Machine-learning estimates, not calculations

Compound & Space group & System & Functional & Remark & Result \\
\hline
monoclinic ZnGaInO$_4$ & No. 10 & Al replacing In adjacent to Ca replacing Ga (Al$_\text{In}$–Ca$_\text{Ga}$), compositionally ordered alloy & ML-estimated HSE06 & - & association energy for Al$_\text{In}^{0}$ + Ca$_\text{Ga}^{0}$ -> (Al$_\text{In}$–Ca$_\text{Ga}$)$^{0}$ (energy cost of separating the pair) 0.37 eV \\
monoclinic ordered Hf$_{0.5}$Zr$_{0.5}$O$_2$ & No. 7 & Ag replacing Hf adjacent to F replacing O (Ag$_\text{Hf}$–F$_\text{O}$), compositionally ordered alloy & ML-estimated HSE06 & shallow levels aren't counted & ε(-2/-4) − E$_v$ 5.48 eV \\
monoclinic HfO$_2$ & - & Mn replacing Hf adjacent to H in an interstitial position (Mn$_\text{Hf}$–H$_\text{i}$) & estimated HSE06 & shallow levels aren't counted & ε(-3/-4) − E$_v$ 5.33 eV \\
α-Al2O3 & R-3c & S on O's site next to interstitial C & surrogate HSE06 & shallow levels aren't counted & acceptor ionization energy (0/-1) 5.37 eV \\
4H-SiC & - & F replacing C adjacent to Cl in an interstitial position (F$_\text{C}$–Cl$_\text{i}$) & estimated HSE06 & - & association energy for F$_\text{C}^{+1}$ + Cl$_\text{i}^{-1}$ -> (F$_\text{C}$–Cl$_\text{i}$)$^{0}$ (energy cost of separating the pair) 2.86 eV \\
m-ZrO$_2$ & - & antisite O on the Zr sublattice adjacent to Sr replacing Zr (O$_\text{Zr}$–Sr$_\text{Zr}$) & ML-predicted HSE06 & - & association energy for Fermi level at the host's own trapped hole's level (energy cost of separating the pair) 0.49 eV \\
ZnO & - & Mn replacing Zn adjacent to Cr in an interstitial position (Mn$_\text{Zn}$–Cr$_\text{i}$) & ML-predicted HSE06 & - & association energy for Mn$_\text{Zn}^{+1}$ + Cr$_\text{i}^{+2}$ -> (Mn$_\text{Zn}$–Cr$_\text{i}$)$^{+3}$ (energy cost of separating the pair) -0.09 eV \\
anatase TiO2 & I41/amd & N on O's site next to interstitial Co & surrogate HSE06 & shallow levels aren't counted & ε(+8/+7) − E$_v$ 1.09 eV \\
monoclinic Ga$_2$O$_3$ & - & C replacing O adjacent to K in an interstitial position (C$_\text{O}$–K$_\text{i}$) & ML-estimated HSE06 & - & association energy for C$_\text{O}^{0}$ + K$_\text{i}^{+1}$ -> (C$_\text{O}$–K$_\text{i}$)$^{+1}$ (energy cost of separating the pair) 0.06 eV \\
alpha-quartz SiO$_2$ & - & B replacing Si adjacent to a vacancy on the Si sublattice (B$_\text{Si}$–V$_\text{Si}$) & ML-HSE06 & - & association energy for B$_\text{Si}^{-1}$ + V$_\text{Si}^{-3}$ -> (B$_\text{Si}$–V$_\text{Si}$)$^{-4}$ (energy cost of separating the pair) -1.23 eV \\